Estimates from a network trained on simulations for known or invented materials (not calculations):

TlTe (2L)
functional: ML-r2SCAN+rVV10
remark: this method failed a lab check
ideal work of separation: 0.361 J/m2

Pb3Ti on amorphous ZrO2
functional: ML-r2SCAN
remark: a learned potential made the glass
unrelaxed interfacial separation energy per unit area: 1.00 J/m2

BaRh2GaP (I4mm)
functional: ML-r2SCAN
bulk modulus B_0: 74 GPa

Y2OSe2 (P21/c, monoclinic), O antisite on the Se site
functional: ML-r2SCAN with HSE06 band edges
remark: further charges may be stable
(0/+1) defect level above the top of the valence band: 0.14 eV

CdZn4Be2MgS8 (P-1, triclinic)
functional: ML-r2SCAN+rVV10
isotope-pure κ_ph at room temperature, averaged over directions (BTE, r2SCAN): 9.3 W m⁻¹ K⁻¹

LaNa2KBr6 (R3, rhombohedral)
functional: ML-HSE06
predicted electronic band gap: 5.76 eV

Ni3B/3C-SiC(110)
functional: ML-r2SCAN with HSE06 band edges
remark: this method failed a lab check
n-type barrier height: 0.61 eV

InSbS3(001) (Pnma)/BaCeO3(010) (Pnma) interface
functional: ML-r2SCAN+rVV10 with HSE06 band edges
ΔE_v (InSbS3 relative to BaCeO3): -0.10 eV

amorphous NbHfNH (atomic ratio Nb:Hf:N:H = 45:29:6:20, 2.309 g/cm3)
functional: ML-r2SCAN
remark: a learned potential made the glass
static dielectric constant: 16.9

AuPb2/β-Ga2O3(100)
functional: ML-r2SCAN with HSE06 band edges
remark: this method failed a lab check
n-type barrier height: 0.35 eV

ScCd2SbO6 (R3, rhombohedral)
functional: ML-r2SCAN
E_f: -2.07 eV atom⁻¹

RhRbCs2F6 (Fm-3m, cubic), F-site vacancy, under the most favorable growth conditions for the defect
functional: ML-r2SCAN with HSE06 band edges
remark: further charges may be stable
formation energy ΔE_f with the Fermi level at the center of the bandgap: 1.35 eV

Re5WZr3(0001) surface (R-3, rhombohedral)
functional: ML-r2SCAN
surface energy γ: 3.02 J/m2

Pb2FeNbO6 (R3)
functional: ML-PBEsol+U
remark: without LO-TO splitting
highest optical phonon frequency at Γ: 768 cm⁻¹

amorphous SiO2/HfO2 with an oxide layer of 75% V and 25% Ti
functional: ML-r2SCAN
remark: a learned potential made the glass; this method failed a lab check; the HfO2 is largely crystalline
threshold voltage shift: -0.220 V

Fm-3m Co2FeAl(100) on P3221 CaIr2P2(0001)
functional: ML-r2SCAN+rVV10 with HSE06 band edges
remark: this method failed a lab check
n-type barrier height: 0.42 eV

AlMgRbF6 (Imma, orthorhombic)
functional: ML-r2SCAN
ε_s: 6.44

amorphous In–Ga–Zn–Sn–O (15.5 at.% In, 14.3 at.% Ga, 7.3 at.% Zn, 3.7 at.% Sn and 59.3 at.% O)
functional: ML-r2SCAN+rVV10
remark: a learned potential made the glass
Young's modulus: 110 GPa

HI2O5F (P1, triclinic), O-site vacancy
functional: ML-r2SCAN with HSE06 band edges
remark: further charges may be stable
(0/+1) defect level above the top of the valence band: 1.82 eV

RbCuCO3F (Pmc21, orthorhombic)
functional: ML-r2SCAN
m_h: 2.15 mₑ

amorphous SiCOH (atomic ratio Si:C:O:H = 32:33:11:24, 1.880 g/cm3)
functional: ML-r2SCAN
remark: a learned potential made the glass
static dielectric constant: 5.75

ZnS1−xTex (x = 0.3125)/HgxZn1−xS (x = 0.5625) heterojunction, coherently strained to (001)-oriented ZnSe
functional: ML-HSE06+SOC
remark: this method failed a lab check
ΔE_c (Hg0.5625Zn0.4375S relative to ZnS0.6875Te0.3125): -1.25 eV

amorphous Hf88Si12 oxynitride with 29% N
functional: ML-r2SCAN with HSE06's shift
remark: a learned potential made the glass; this method failed a lab check
predicted optical band gap E_g from the Tauc plot: 3.82 eV

La4Rh3/SiGe(110)
functional: ML-r2SCAN with HSE06 band edges
remark: this method failed a lab check
n-type barrier height: 0.64 eV

SnAg2SrO4(2-1-16) surface (R3, rhombohedral)
functional: ML-r2SCAN+rVV10
surface energy γ: 0.87 J/m2

VNbO5 (P4/nmm, tetragonal)
functional: ML-PBEsol+U
high-frequency relative permittivity: 5.27

amorphous TiTe (atomic ratio Ti:Te = 45:55)
functional: ML-r2SCAN+rVV10
remark: a learned potential made the glass
formation energy per atom: -0.48 eV atom⁻¹

Ir3Tl5O14(0001) surface (R-3m, rhombohedral)
functional: ML-r2SCAN
work function φ: 5.90 eV

Zr2Li2O5 (Fm-3m, cubic)
functional: ML-r2SCAN+U
predicted electronic band gap: 4.00 eV

α-FeSi2 on 6H-SiC(0001)
functional: ML-r2SCAN with HSE06 band edges
remark: this method failed a lab check
n-type barrier height: 0.86 eV

amorphous SiO2/HfO2 with an oxide layer of 50% Rb and 50% Ta, at 10.9×10¹⁴ cations/cm²
functional: ML-r2SCAN
remark: a learned potential made the glass; this method failed a lab check; the HfO2 is largely crystalline
threshold voltage shift: -1.183 V

RuAl(110) on MoN(0001) (δ-MoN type)
functional: ML-r2SCAN+rVV10
remark: this method failed a lab check
work of separation W_sep: 3.67 J/m2